crystal	space group	system	functional	remark	result
monoclinic Hf10NbTe9	P2/m	-	ML-r2SCAN+rVV10	without LO-TO splitting	highest-frequency Γ mode without LO–TO splitting 218 1/cm
orthorhombic Zr2NiSr	Pmma	-	ML-r²SCAN	-	intraband plasma frequency 2.74 eV
cubic PbPtSe	P2_13	(210) slab	ML-r²SCAN	-	valence band maximum below the vacuum level 4.62 eV
GaP(110) [F-43m]/SrP(10-10) [P-62m] interface	-	-	ML-r2SCAN+rVV10 with HSE06 band edges	-	VBO (film relative to the substrate) -0.52 eV
Ag(111)–anti-CdI2-type Nb2C(01−11) interface	-	-	ML-r2SCAN+rVV10	this method failed a lab check	ideal work of separation (W_sep) 2.43 J m-2
tetragonal Ge2BP	I-42d	-	ML-r²SCAN	-	estimated band-gap energy 0.39 eV
orthorhombic Ca4Mg3Ti4ZnO16	Imma	-	ML-r²SCAN	-	estimated band-gap energy 2.84 eV
monoclinic TiNiBi3O7F	Cc	-	ML-HSE	-	electronic contribution to the dielectric constant 5.31
hexagonal OK3	P6_3/mmc	(21-31) slab	ML-r2SCAN+rVV10	-	surface energy σ 0.14 J m-2
amorphous (BaO)0.543(Ta2O5)0.235(TiO2)0.222	-	-	ML-r2SCAN+rVV10	a learned potential made the glass	Young's modulus 58 GPa
tetragonal Fe3CoCu2	P4/mmm	-	ML-r²SCAN	-	intraband plasma frequency 6.42 eV
orthorhombic Ba6TcGe2	Immm	-	ML-r²SCAN	-	estimated band-gap energy 0.00 eV
cubic NbW7	Im-3m	pair of Nb_W and W_Nb antisite defects, charge: 0	ML-r²SCAN	-	formation energy of a close antisite pair 0.00 eV
VB/GaSb(110) stack	-	-	ML-r²SCAN	-	specific interfacial energy 1.99 J m-2
Cu2HgGeS4(001) [I-42m] with a Zr5Al3C(10-10) [P6_3/mcm] overlayer	-	-	ML-r2SCAN+rVV10 with HSE06 band edges	this method failed a lab check	n-SBH 0.42 eV
monoclinic lanthanum tantalate	C2/c	300 K	ML-r²SCAN	-	monoisotopic lattice thermal conductivity 3.5 W/(m K)
hexagonal TiTaSi3	P6_3/mmc	(21-30) slab	ML-r²SCAN	-	E_vac − EF 4.35 eV
monoclinic aluminum tantalate	P2/c	H interstitial defect	an ML model of the study of a defect (r2SCAN, against HSE06's band edges, with one trapped carrier's self-interaction removed)	further charges may be stable	E_f(defect) at EF = (EV + EC)/2 for the most favorable chemical potentials 0.40 eV
rhombohedral nickel metasilicate	R-3	Si self-interstitial, in the growth environment that most promotes this defect	ML-r2SCAN with HSE06 band edges	further charges may be stable	defect formation energy with EF halfway between the VBM and CBM 6.44 eV
crystalline CaRu/ZrO2 stack, interfacial oxygen 2 nm⁻²	-	-	ML-r²SCAN	a learned potential made the glass; this method failed a lab check	gate electrode EWF 3.50 eV
amorphous C92Sc8 oxide	-	-	ML-r2SCAN+rVV10	a learned potential made the glass	Young's modulus 40.8 GPa
hexagonal Cs4LiAgBi2Br12	P-6m2	(0001) slab	ML-r2SCAN+rVV10	-	valence band maximum below the vacuum level 5.90 eV
junction between InSb0.1875As0.8125 and In0.5Al0.5As0.625Sb0.375, strained to GaSb (001)	-	-	ML-HSE06 with spin–orbit coupling	this method failed a lab check	VBO (first layer relative to the second layer) 0.11 eV
ZnPdF6(01-12) [R-3]/RbBr(100) [Fm-3m] interface	-	-	ML-r2SCAN+rVV10 with HSE06 band edges	-	VBO (film relative to the substrate) -2.98 eV